Estimates for ideal, clean interfaces

| formula | theory | remark | work of separation [J/m²] |
|---|---|---|---|
| Ag(111)/Al-terminated aluminium diboride-type AlB2(0001) interface | ML-r2SCAN+rVV10 | this method has passed no lab check, and failed one on pairs that react | 2.17 |
| rhombohedral Sb(0001)/rhombohedral MoB2(01-12) | ML-r2SCAN+rVV10 | - | 1.41 |
| trigonal Sc2C(0001)/hexagonal LaCu2(0001) | ML-r2SCAN+rVV10 | - | 2.99 |
| monoclinic Nb6C5(021)/body-centered cubic Na(100) | ML-r2SCAN+rVV10 | - | 1.3 |